Estimated by a model fitted to DFT

CaF2, Be_Ca + V_Ca complex in the -2 charge state, fluorite-type by surrogate HSE06 → energy barrier for diffusion (excluding formation) 1.22 eV
Cu2O (Pn-3m), nearest-neighbor pair of a missing Cu atom and P in place of one Cu atom by ML-predicted HSE06 → binding energy (positive if they attract) (P_Cu(0) + v_Cu(-1) → P_Cu–v_Cu(-1)) 0.32 eV
α-quartz SiO2 (P3221), Sn_Si-V_O complex by estimated HSE06 → binding energy (attraction positive) for Sn_Si(0) + v_O(0) → Sn_Si–v_O(0) 1.89 eV
CdTe (F-43m), interstitial chromium diffusion, zinc-blende, charge +2 by estimated r2SCAN → diffusion barrier 0.63 eV
zinc-blende GaAs, Zr-on-Ga substitution in the first coordination shell of the V_As defect by surrogate HSE06 → pair binding energy (Zr_Ga(+1) + v_As(-1) + e⁻ → Zr_Ga–v_As(-1)) 1.15 eV
HfO2 (P21/c), interstitial cobalt diffusion, monoclinic, charge +1 by ML-estimated r2SCAN → migration barrier 2.97 eV
bixbyite In2O3 (Ia-3), Hf on In's site next to interstitial Mn by ML-HSE06 → binding energy, neutral complex from neutral partners 0.04 eV
SnO (P4/nmm), interstitial Br diffusion, tetragonal, charge +1 by ML-estimated r2SCAN → long-range migration barrier 0.75 eV
TaN, Sn_Ta-V_Ta pair, WC-type by ML-estimated r2SCAN → migration barrier 3.6 eV
c-BAs, Mg on B's site next to interstitial H by ML-estimated HSE06 → pair binding energy for a Fermi level at the conduction band's bottom -0.27 eV
wurtzite BeO (P63mc), La_Be substitutional defect adjacent to substitutional Ti on the Be site by ML-estimated HSE06 (remark: shallow levels aren't counted) → -2/-3 level below the conduction band minimum 0.39 eV
zinc-blende AlAs, interstitial Co atom and a vacancy on the Al sublattice side by side by ML-estimated HSE06 (remark: shallow levels aren't counted) → 0/-1 level relative to the VBM 0.69 eV
α-GaN, P_N-C_i complex by surrogate HSE06 → complex binding energy, P_N(0) + C_i(-1) → P_N–C_i(-1) 0.36 eV
rock-salt MgO, complex of phosphorus at a magnesium site and scandium in place of one magnesium atom by ML-HSE06 → neutral binding energy 1.97 eV
ZnTe (F-43m), nearest-neighbor pair of a V_Te vacancy and an In atom occupying a Zn site by ML-HSE06 → binding energy for E_F pinned at the conduction band's bottom 0.61 eV
cassiterite (SnO2), K on Sn's site next to Sb on Sn's site by surrogate HSE06 → binding energy of the neutral pair 2.82 eV